# Neural-network predictions for known or invented materials (not first-principles results)

Task: estimate the ML-r2SCAN result for the (010) face of Sr₅Sc₂Ru₂O₁₃ (strontium scandium ruthenium oxide) (Cmcm).
Answer: ionization potential 3.60 eV

Task: estimate the ML-r2SCAN result for C₁₂H₈FeN₁₀ (C2/m) (remark: without LO-TO splitting).
Answer: highest zone-center phonon frequency 3277 cm⁻¹

Q: What does ML-r2SCAN give for the neutral N vacancy in Ce₂N₂NpSe₂ (C2/m) (N-rich)?
A: The formation energy is 3.54 eV.

Task: estimate the ML-r2SCAN with hybrid band edges result for a-In₀.₈La₀.₂O₁.₅ on top of 4H-SiC (remark: a learned potential made the glass; this method failed a lab check).
Answer: electron barrier -1.85 eV

Q: What does ML-r2SCAN+U give for B₃O₇ScSr(221) (Cmme) (from the bulk band edges)?
A: The ionization potential is 7.09 eV.

Q: What does ML-r2SCAN give for MnNi₁₀Sb₂SiTe₂ (Pmmm)?
A: The formation energy is -0.22 eV per atom.

Task: estimate the ML-r2SCAN result for selenium in copper at 550 K.
Answer: free energy of segregation to grain boundaries -0.82 eV

Task: estimate the ML-r2SCAN+rVV10 result for amorphous Si₀.₇Sr₀.₃O₁.₅₀₄N₀.₁₃₁ (remark: a learned potential made the glass).
Answer: Young's modulus 70 GPa